ML-HSE06 predicts that non-crystalline Si$_{23.9}$Y$_{9.9}$La$_{1.4}$O$_{64.8}$ (remark: a learned potential made the glass) has an estimated band gap (tail states included) of 5.84 eV.
ML-r2SCAN+rVV10 gives two-layer Nb$_2$NiS$_6$ (remark: this method failed a lab check) a separation energy per unit area of 0.340 J/m².
ML-r2SCAN+rVV10 predicts that PrIn2BS6 (space group C2/c) has an electron effective mass of 0.87 m_e.
ML-HSE06 predicts that NaCl$_2$ (space group Immm, no. 71) has an estimated bandgap energy of 3.29 eV.
ML-r2SCAN+rVV10 gives K$_2$BaCeSe$_4$ (space group P2/m, no. 10) an incompressibility of 33.2 GPa.
ML-HSE06 predicts that Zn16Si8O31Se (space group P1) has an optical dielectric constant of 2.99.
ML-r2SCAN gives Sc$_3$RhSi$_3$ (space group C2/m, no. 12) an estimated bandgap energy of 0.00 eV.
ML-HSEsol predicts that cesium indium iodide (CsInI3) (space group Fm-3m) has a formation energy of -1.01 eV per atom.
ML-r2SCAN+rVV10 predicts that Cu$_2$CdSiTe$_4$ (101) (space group I-42m, no. 121) (from the bulk band edges) has an ionization potential of 4.80 eV.
ML-r2SCAN predicts that a dilute Sr solute in Pt (space group Fm-3m) has a ΔH$_{sol}$ (elemental solute reference) of -0.43 eV.
ML-r2SCAN+U gives Cs$_2$Ni$_2$W$_3$O$_{12}$ (space group C2/m, no. 12) a shear modulus of 25.0 GPa.
ML-r2SCAN predicts that CePtGa$_4$Si$_2$ (space group P4/mmm, no. 123) has a plasma frequency of 3.23 eV.
ML-r2SCAN with HSE06's shift gives non-crystalline BiBSe (atomic ratio Bi:B:Se = 49:28:23) (remark: a learned potential made the glass; this method failed a lab check) an estimated Tauc gap of 0.96 eV.
ML-r2SCAN gives Pu$_8$Eu$_4$S$_3$ (space group C2/m, no. 12) a bulk resistivity at room temperature of 152 μΩ·cm.
ML-r2SCAN+rVV10 gives non-crystalline Te$_{17.1}$Nb$_{11.7}$La$_{1.6}$Si$_{1.3}$O$_{68.4}$ (remark: a learned potential made the glass) an E$_{form}$ of -2.00 eV per atom.
ML-r2SCAN predicts that Pd$_3$Mg (space group I4/mmm, no. 139) has a shear modulus of 45.4 GPa.
ML-r2SCAN+U+rVV10, with HSE06's ε∞ gives TaVO$_5$ (space group Pmm2, no. 25) a static relative permittivity of 32.6.
ML-r2SCAN on a learned potential's paths predicts that Ca diffusion via vacancies in Ca$_4$Zr$_3$TiO$_{12}$ (space group Pm, no. 6) (ion charge: 2, path: the easiest) has a barrier height for migration of 2.41 eV.
ML-r2SCAN+rVV10 predicts that amorphous Ca/Si-doped MgO (8 cation % Ca and 6 cation % Si) (remark: a learned potential made the glass) has an E$_{form}$ of -2.90 eV per atom.
ML-r2SCANh predicts that Y$_2$TeS$_2$ (space group Immm, no. 71) has a formation energy of -2.22 eV per atom.
ML-r2SCAN predicts that CsNbTe$_4$ (space group P4/nbm, no. 125) has a κ$_L$ (avg., isotopically pure, 300 K, r2SCAN-BTE) of 0.74 W/(m·K).
ML-r2SCAN predicts that Li$_2$MgSi$_2$PtO$_8$ (space group P2$_1$, no. 4) has a shear modulus of 57 GPa.
ML-r2SCAN+rVV10 predicts that non-crystalline Mg$_{20.5}$Hf$_{19.7}$O$_{59.8}$ (remark: a learned potential made the glass) has a mass density (ρ) of 6.94 g/cc.
ML-r2SCAN with HSE06 band edges gives Al incorporated on the Si sublattice ($\mathrm{Al_{Si}}$) in Rb$_2$Ca$_6$Si$_4$O$_{15}$ (space group P2/c, no. 13) (remark: further charges may be stable) an acceptor ionization energy (0/1−) of 1.22 eV.
ML-r2SCAN+rVV10 gives a K (110)/scheelite-structured LiYF$_4$ (112) stack (remark: this method failed a lab check) an interface separation energy of 0.25 J/m².
an ML model of the study of a defect (r2SCAN+rVV10, against HSE06's band edges) predicts that Cl incorporated on the S sublattice ($\mathrm{Cl_{S}}$) in Ba$_3$SiS$_5$ (space group Pnma, no. 62) (remark: further charges may be stable) has a defect formation energy for a midgap Fermi level, minimized over the allowed atomic chemical potentials of 0.50 eV.
ML-HSE06 gives SiO(O$_2$) (space group C2/c, no. 15) an estimated bandgap energy of 6.25 eV.
ML-r2SCAN with HSE06's shift gives amorphous Zn71W17In12 oxide (remark: a learned potential made the glass; this method failed a lab check) an estimated Tauc gap of 3.27 eV.
ML-r2SCAN predicts that Gd$_2$Rh$_2$Hg (201) (space group P4/mbm, no. 127) has a work function of 3.48 eV.
ML-HSE06 predicts that Ta incorporated on the Mn sublattice ($\mathrm{Ta_{Mn}}$) in Ag$_2$Mn(BO$_3$)$_2$ (space group R-3, no. 148) (remark: further charges may be stable) has an acceptor ionization energy (0/1−) of 2.40 eV.
ML-r2SCAN predicts that SrRh$_3$B (space group Pm-3m, no. 221) has an incompressibility of 158 GPa.
ML-r2SCAN+rVV10 predicts that Ag$_3$LaI$_6$ (space group P4$_2$/m, no. 84) (remark: without LO-TO splitting) has an ω$_{max}$(Γ) of 148 cm-1.